At the ML-r²SCAN level, NiTiPd2 in P-3m1, no. 164 shows a second-order elastic constant C44 of 62.0 GPa.
According to ML-r²SCAN, Pd3Au3In in R-3m, no. 166 has a second-order elastic constant C12 of 129 GPa.
At the ML-r2SCAN+rVV10 with HSE06 band edges level, the kesterite Cu2ZnSnS4(100)/rhombohedral RbHoSe2(10-14) interface (remark: 4f levels left out) shows an electron barrier from the substrate into the film of -1.54 eV.
At the ML-r2SCAN with spin–orbit coupling level, LiTlPuBr6 in P-31c, no. 163 shows a conduction-band spin splitting of 0.0 meV.
According to ML-r2SCAN+U, BaZr2VO6 in P21/c has a bandwidth of the spin-wave dispersion of 8.4 meV.
At the ML-r2SCAN+U level, Mg16P15MoO48 in P-1 shows an energy change from FM to the most stable non-FM ordering of 0 meV per magnetic atom.
According to ML-r²SCAN, Sr2Zr21Si3Ni30Rh in P63/mmc, no. 194 has an imaginary permittivity ε″ at 633 nm of 24.0.
At the ML-r²SCAN level, Y3PdZn8 in R3m shows a speed of longitudinal sound waves of 4.40 km/s.